Sn/BAs(001) metal-semiconductor junction
functional: ML-DFT (r2SCAN)
interfacial energy σ: 0.48 J/m^2

ScAl3 on Si(001)
functional: ML-DFT (r2SCAN)
interfacial energy σ: 0.94 J/m^2